Crystal	Symmetry	Case	Method	Remark	Result
Pt(111) on Pd2Si(0001) (Fe2P structure)	-	-	ML-r2SCAN+rVV10	this method failed a lab check	work of separation 3.54 J/m2
two-layer PtBr2 slab	-	-	ML-r2SCAN+rVV10	this method failed a lab check	work of separation 0.270 J/m2
ScNiBi	F-43m	Sn on Bi's site	ML-HSE06	further charges may be stable	(0/-) CTL above the VBM 0.01 eV
rhombohedral Ti4MnNb2Sb2Pt(01-18) surface	R3m, No. 160	-	ML-r²SCAN	-	work function 3.99 eV
rhombohedral Ag3Co3YbP11(10-11) surface	R-3m, No. 166	-	ML-RPBE	-	energy of adsorption of COOH (GGA-RPBE) -0.79 eV
melt-quenched amorphous Al0.85Nb0.15O1.65	-	-	ML-r2SCAN+rVV10	a learned potential made the glass	elastic modulus (E) 151 GPa
film of PdGa on 3C-SiC(100)	-	-	ML-r2SCAN with HSE06 band edges	this method failed a lab check	electron barrier height 0.73 eV
melt-quenched amorphous Hf0.42Nb0.26Y0.17La0.15O1.97	-	-	ML-r2SCAN with HSE06's shift	a learned potential made the glass; this method failed a lab check	estimated Eg (Tauc) 4.55 eV
triclinic Ga31SbO48	P1, No. 1	-	ML-HSE06	-	high-frequency dielectric constant 3.90
monoclinic Ag3Te4	C2/m, No. 12	-	ML-r2SCAN+D4	-	estimated energy gap 0.00 eV
tetragonal ordered BeHg0.5Zn0.5S2(1 0 1) surface	I-42m, No. 121	-	ML-r²SCAN	-	specific surface energy 0.56 J/m2
rhombohedral MoNb4Ru2Zr(11-23) surface	R-3m, No. 166	-	ML-r²SCAN	-	work function 3.80 eV
melt-quenched amorphous Bi0.42Te0.25Ta0.17La0.16O1.795	-	-	ML-r2SCAN+rVV10	a learned potential made the glass	energy of formation -2.04 eV atom⁻¹
trigonal V4O3F9	P-3, No. 147	-	ML-r2SCAN+U	without LO-TO splitting	highest-frequency Γ mode without LO–TO splitting 847 cm⁻¹
tetragonal Ga2Ru2Ca(1 0 3) surface	I4/mmm, No. 139	-	ML-r²SCAN	-	specific surface energy 1.29 J/m2
orthorhombic Be6W2Ti3(0 0 1) surface	Cmmm, No. 65	-	ML-r²SCAN	-	r2SCAN-calculated adsorption energy E_ads for CO -3.45 eV
cubic potassium oxide (K2O)	Fm-3m, No. 225	Tm at the K position	ML-r2SCAN+rVV10 with HSE06 band edges	further charges may be stable; 4f levels left out	(+/0) CTL above the VBM 3.07 eV
monoclinic Pd16MgSi15	Cm, No. 8	-	ML-r²SCAN	-	estimated energy gap 0.00 eV
orthorhombic YSbS3	Pnma, No. 62	-	ML-r2SCAN+rVV10	without LO-TO splitting	highest-frequency Γ mode without LO–TO splitting 332 cm⁻¹
melt-quenched amorphous Sb5Se28Si10Te57	-	-	ML-HSE06	a learned potential made the glass	estimated band gap Eg excluding band-tail states 1.48 eV
tetragonal PdHfGa2	P4/mmm, No. 123	Hf and Ga on each other's sites, charge: 0	ML-r²SCAN	-	E_f (close antisite pair) 1.64 eV
orthorhombic Ge3Mo3PSe9	Pca21, No. 29	-	ML-r2SCAN+rVV10	without LO-TO splitting	highest-frequency Γ mode without LO–TO splitting 380 cm⁻¹
Ag2Ni3Si2	Pbam	-	ML-r²SCAN	-	shear elastic modulus 47.4 GPa
triclinic Si32H28F6Se8O4Zn	P-1, No. 2	F vacancy	ML-HSE06	further charges may be stable	(0/-) CTL above the VBM 2.27 eV